Estimated by a model fitted to DFT

Crystal, Case, Functional, Remark, Result
rhombohedral perovskite LaAlO3, Sr on La's site next to Zr on Al's site, surrogate HSE06, -, Fermi-level-dependent binding energy at the conduction band's bottom 0.2 eV
wurtzite ZnO, As_O substitutional defect as a nearest neighbour of substitutional N on the O site, ML-estimated HSE06, shallow levels aren't counted, +3/+2 level below the conduction band minimum 2.18 eV
baddeleyite (ZrO2), 1NN complex of Ga at a site normally held by Zr with the Zr interstitial, estimated HSE06, -, binding energy (positive if they attract) (Ga_Zr(-1) + Zr_i(+4) → Ga_Zr–Zr_i(+3)) 1.93 eV
4H-SiC, As on C's site next to Sc on C's site, ML-estimated HSE06, -, binding energy (positive if they attract) (Fermi level at the valence band's top) -0.39 eV